At the ML-r2SCAN shifted to the HSE06 gap + spin-orbit coupling level, Sn5TeO4 (I4) shows a long-wavelength refractive-index anisotropy of 0.4.

At the ML-r2SCAN+rVV10 shifted to the HSE06 gap level, CsGdS2 (P63/mmc) shows a long-wavelength refractive-index anisotropy of 0.07.

At the ML-r2SCAN+rVV10 shifted to the HSE06 gap level, H28C21S2O3F2 (P-1) shows a long-wavelength refractive-index anisotropy of 0.19.

At the ML-r2SCAN+U shifted to the HSE06 gap level, ZnVO4 (P1) shows a long-wavelength refractive-index anisotropy of 0.19.

According to ML-r2SCAN+U shifted to the HSE06 gap, NdCr19O48 (P63mc) has a long-wavelength refractive-index anisotropy of 0.03.

According to ML-r2SCAN shifted to the HSE06 gap, dithorium oxide phosphate (Cmce) has a long-wavelength refractive-index anisotropy of 0.05.

At the ML-r2SCAN shifted to the HSE06 gap level, K5Nb(CN)8 (I-4) shows a long-wavelength refractive-index anisotropy of 0.022.

At the ML-r2SCAN shifted to the HSE06 gap level, Sr5Ca2Mg3F20 (Pmn21) shows a long-wavelength refractive-index anisotropy of 0.005.

At the ML-r2SCAN shifted to the HSE06 gap level, Ba2Ga2O5 (Imma) shows a long-wavelength refractive-index anisotropy of 0.03.

At the ML-r2SCAN shifted to the HSE06 gap level, Ba7Zr(BO3)6 (R-3) shows a long-wavelength refractive-index anisotropy of 0.012.

According to ML-r2SCAN+rVV10 shifted to the HSE06 gap, Fr3Na2LiZnCd2S6 (Cm) has a long-wavelength refractive-index anisotropy of 0.03.

According to ML-r2SCAN+rVV10 shifted to the HSE06 gap, RbPbAu3Si2Te6 (P-1) has a long-wavelength refractive-index anisotropy of 0.3.

At the ML-r2SCAN shifted to the HSE06 gap level, calcium oxalate (P-1) shows a long-wavelength refractive-index anisotropy of 0.26.

According to ML-r2SCAN shifted to the HSE06 gap, YSbO4 (I41/amd) has a long-wavelength refractive-index anisotropy of 0.07.

At the ML-r2SCAN shifted to the HSE06 gap level, Ba3UPu2O9 (C2/m) shows a long-wavelength refractive-index anisotropy of 0.10.

At the ML-r2SCAN shifted to the HSE06 gap level, TlCrO3F (Cc) shows a long-wavelength refractive-index anisotropy of 0.17.

At the ML-r2SCAN+rVV10 shifted to the HSE06 gap level, Rb2LiInBi2 (P-42m) shows a long-wavelength refractive-index anisotropy of 0.3.

According to ML-r2SCAN shifted to the HSE06 gap, MgInGaS4 (I-4) has a long-wavelength refractive-index anisotropy of 0.016.

According to ML-r2SCAN+rVV10 shifted to the HSE06 gap, C7H20BrO2PSi2 (P-1) has a long-wavelength refractive-index anisotropy of 0.03.

According to ML-r2SCAN shifted to the HSE06 gap, BeB2S4 (I-42m) has a long-wavelength refractive-index anisotropy of 0.016.

At the ML-r2SCAN shifted to the HSE06 gap level, Zn(BF4)F (C2/c) shows a long-wavelength refractive-index anisotropy of 0.020.

At the ML-r2SCAN+rVV10 shifted to the HSE06 gap level, C7H8BrNOMg (P212121) shows a long-wavelength refractive-index anisotropy of 0.15.

At the ML-r2SCAN+rVV10 shifted to the HSE06 gap level, N22H42Ga2 (P-3) shows a long-wavelength refractive-index anisotropy of 0.023.

According to ML-r2SCAN+rVV10 shifted to the HSE06 gap, CaGa5Cu3Te10 (Cmmm) has a long-wavelength refractive-index anisotropy of 0.12.

According to ML-r2SCAN shifted to the HSE06 gap, Mg2ScO3Cl (P4/nmm) has a long-wavelength refractive-index anisotropy of 0.024.

At the ML-r2SCAN shifted to the HSE06 gap level, SnPuO4 (C2/m) shows a long-wavelength refractive-index anisotropy of 0.19.

At the ML-r2SCAN shifted to the HSE06 gap level, Li2MgCl4 (Pnma) shows a long-wavelength refractive-index anisotropy of 0.011.

At the ML-r2SCAN+U shifted to the HSE06 gap level, AgV(SO4)2 (R-3) shows a long-wavelength refractive-index anisotropy of 0.015.

According to ML-r2SCAN shifted to the HSE06 gap, MgScF5 (P21/c) has a long-wavelength refractive-index anisotropy of 0.024.

According to ML-r2SCAN shifted to the HSE06 gap, YTi2Cu4As4O20 (P1) has a long-wavelength refractive-index anisotropy of 0.11.

According to ML-r2SCAN shifted to the HSE06 gap, AgCd2YbS4 (I-42m) has a long-wavelength refractive-index anisotropy of 0.07.

According to ML-r2SCAN+rVV10 shifted to the HSE06 gap, TlEu2I5 (P1) has a long-wavelength refractive-index anisotropy of 0.04.